# Machine-learning estimates for real and hypothetical materials (not calculations)

With ML-r²SCAN, we obtain for Y3Te3OF (Cc) (at 300 K) an isotopically pure lattice thermal conductivity of 1.44 W/(m K).
Calculations on rhombohedral ordered SrSe0.75Te0.25 (R-3m, No. 166) (for T = 300 K) with ML-r2SCAN+rVV10 yield an isotopically pure lattice thermal conductivity of 7.4 W/(m K).